Q: What does ML-r2SCAN with HSE06 band edges give for the beryllium telluride (001)–YIr interface (remark: this method failed a lab check)?
A: The Ec − EF at the interface is 1.40 eV.

Q: What does ML-DFT-r2SCAN give for amorphous Si39Ca29B20Al12 oxynitride with 34% N (remark: a learned potential made the glass)?
A: The static dielectric constant ε0 is 8.6.

Task: estimate the ML-r2SCAN+rVV10 result for the (011) surface of Cs4PbO4 (P21/c) (from the bulk band edges).
Answer: VBM depth below vacuum 3.26 eV

Q: What does ML-DFT-r2SCAN give for Ga1 O4 Ru1 (Cmmm, No. 65)?
A: The predicted energy gap is 0.10 eV.

Task: estimate the ML-r2SCAN+rVV10 result for a-Al2O3-Ta2O5 (molar ratio 62:38) (remark: a learned potential made the glass).
Answer: Young's modulus E 124 GPa

Q: What does ML-DFT-r2SCAN give for Cs1 Rh1 S2 (P21/m, No. 11) (at a temperature of 300 K)?
A: The kL (no isotope scattering) is 5.4 W/mK.

Task: estimate the ML-r2SCAN and r2SCAN+rVV10 result for TlCl (C2/c).
Answer: ε_inf 4.58

Task: estimate the ML-r2SCAN+rVV10 with HSE06 band edges result for CuPd(110)/strontium hafnate (001) (orthorhombic perovskite structure).
Answer: Ec − EF at the interface 2.55 eV

Task: estimate the ML-DFT-HSE06 result for Ge1 O6 Y2(011) surface (P21/c, No. 14) (from the bulk band edges).
Answer: VBM depth below vacuum 7.23 eV

Task: estimate the ML-DFT-r2SCAN result for Au1 Ca2 In7 (P-4m2, No. 115).
Answer: plasma frequency 4.35 eV

Q: What does ML-r2SCAN+U give for Al1 Ni1 O6 Rh2 (P-1, No. 2)?
A: The K0 is 209 GPa.

Task: estimate the ML-DFT-r2SCAN result for Si at infinite dilution in Rh.
Answer: enthalpy of dissolution of the solute from its elemental form -1.57 eV

Q: What does ML-r2SCANh give for As7 Cu8 F8 Mg8 O32 Si1 (C2, No. 5)?
A: The formation energy is -2.01 eV atom⁻¹.

Task: estimate the ML-r2SCAN with HSE06 band edges result for Pt7Cu on AlGaAs2(001) (remark: this method failed a lab check).
Answer: Ec − EF at the interface 0.98 eV

Task: estimate the ML-DFT-r2SCAN result for Ga6 O14 Sr5 (Cmc21, No. 36).
Answer: effective mass of electrons 0.39 mₑ

Task: estimate the ML model of a dielectric-dependent hybrid with spin–orbit coupling result for the calcium stannate/lead zirconate heterojunction, (001) orientation, at the in-plane lattice constant of BaHf0.5Sn0.5O3 (remark: this method failed a lab check).
Answer: conduction band step from CaSnO3 to PbZrO3 0.58 eV